Formula & Space group & Case & Theory & Remark & Result \\
\hline
amorphous SiMgSrON (32.9 at.% Si, 4.3 at.% Mg, 2 at.% Sr, 38.3 at.% O and 22.5 at.% N) & - & - & ML-r2SCAN meta-GGA & a learned potential made the glass & E$_{form}$ -2.2 eV atom⁻¹ \\
MgMn$_{2}$Pb$_{3}$S$_{6}$ & P2$_{1}$/m, #11 & - & ML-HSE06 hybrid DFT & - & predicted energy gap 1.1 eV \\
P41212 SiO2(100) on I4/mmm Pa(110) & - & - & ML-r²SCAN+rVV10 & this method failed a lab check & W$_{sep}$ 3.0 J/m2 \\
La$_{2}$InRhO$_{6}$ & P2$_{1}$/c, #14 & $\mathrm{Nb_{La}}$ center & ML-HSE06 hybrid DFT & further charges may be stable & (+/0) level relative to the valence band maximum 2.1 eV \\
Ti$_{6}$Mn$_{2}$NbInPd & Pm$\bar{3}$, #200 & - & ML-r2SCAN meta-GGA & - & predicted energy gap 0.0 eV \\
YPd$_{5}$Al & P4/mmm, #123 & migration of the Al vacancy, path: the easiest & ML-r²SCAN on a learned potential's paths & - & migration barrier 2.3 eV \\
CuPd(110)/TiB(101) stack & - & - & ML-r²SCAN+rVV10 & this method failed a lab check & W$_{sep}$ 3.9 J/m2 \\
SrGe(BO3)2 & R-3 & - & ML-HSE06 hybrid DFT & - & predicted energy gap 6.6 eV \\
UBr2F & R3m, no. 160 & - & ML-r2SCAN meta-GGA & without LO-TO splitting & highest-frequency Γ mode without LO–TO splitting 293 cm⁻¹ \\
junction between GaN and Al$_{0.8125}$In$_{0.1875}$N, (0001) orientation, at the in-plane lattice constant of GaN & - & - & ML-HSE06 with spin–orbit coupling & this method failed a lab check & CBO (In$_{0.1875}$Al$_{0.8125}$N − GaN) 0.3 eV \\
Cu$_{4}$Sn$_{2}$O$_{5}$ (001) surface & Pnna, #52 & - & ML-r2SCAN meta-GGA & - & E$_{surf}$ 0.4 J/m2 \\
RaCa$_{7}$W$_{7}$MoO$_{32}$ & C2, #5 & - & ML-HSE06 hybrid DFT & - & predicted energy gap 5.1 eV \\
NaCaLaF$_{6}$ & P3, #143 & $\mathrm{O_{F}}$ center & ML-DD-RSH-CAM & further charges may be stable & (+/0) level relative to the valence band maximum 4.3 eV \\
Al(001) on GeO2(110) (rutile structure) & - & - & ML-r²SCAN+rVV10 with HSE06 band edges & - & electron barrier height 0.4 eV \\
CaBe$_{5}$P$_{4}$ & P2/m, #10 & $\mathrm{V_{Be}}$ center & ML-HSE06 hybrid DFT & further charges may be stable & (+/0) level relative to the valence band maximum 0.0 eV \\
junction between Si$_{0.5}$Ge$_{0.375}$Sn$_{0.125}$ and Ge$_{0.8125}$Si$_{0.1875}$, (110) orientation, at the in-plane lattice constant of Ge$_{0.9}$Sn$_{0.1}$ & - & - & ML-HSE06 with spin–orbit coupling & this method failed a lab check & CBO (Si$_{0.1875}$Ge$_{0.8125}$ − Si$_{0.5}$Ge$_{0.375}$Sn$_{0.125}$) 0.0 eV \\
HfGeIr$_{2}$O$_{8}$ (010) surface & Cmmm, #65 & - & ML-RPBE & - & *OOH adsorption energy ΔE from RPBE 3.9 eV \\
LiCaTi$_{2}$Sn$_{4}$Rh$_{4}$ & P31m, #157 & - & ML-r2SCAN meta-GGA & - & plasma energy ħω_p 2.7 eV \\
Sr$_{2}$Ca$_{4}$Al$_{5}$Sb$_{2}$I$_{2}$F$_{19}$ & P4/nmm, #129 & - & ML-r2SCAN meta-GGA & - & formation energy -3.4 eV atom⁻¹ \\
La$_{2}$MoO$_{5}$ & I4/m, #87 & - & ML-HSE06 hybrid DFT & - & predicted energy gap 1.7 eV \\
junction between Al$_{0.875}$Ga$_{0.125}$As$_{0.9375}$P$_{0.0625}$ and GaP$_{0.3125}$As$_{0.6875}$, (001) orientation, at the in-plane lattice constant of AlAs & - & - & ML-HSE06 with spin–orbit coupling & this method failed a lab check & VBO (Al$_{0.875}$Ga$_{0.125}$As$_{0.9375}$P$_{0.0625}$ − GaAs$_{0.6875}$P$_{0.3125}$) -0.5 eV \\
junction between β-Ga$_{0.5}$Al$_{1.5}$O$_{3}$ and β-Ga$_{1.25}$Al$_{0.75}$O$_{3}$, (001) orientation, at the in-plane lattice constant of β-In$_{0.5}$Ga$_{1.5}$O$_{3}$ & - & - & an ML model of a dielectric-dependent hybrid with spin–orbit coupling & this method failed a lab check & VBO (β-Al$_{1.5}$Ga$_{0.5}$O$_{3}$ − β-Al$_{0.75}$Ga$_{1.25}$O$_{3}$) -0.2 eV \\
GdLu3Pb3O4 & P-31m & (2-1-12) surface & ML-r²SCAN+rVV10 & - & vacuum work function 3.4 eV \\
Nb$_{3}$NiAl$_{2}$N & Fd$\bar{3}$m, #227 & $\mathrm{V_{N}}^{0}$ center, N-rich & ML-r2SCAN meta-GGA & - & formation energy 3.8 eV \\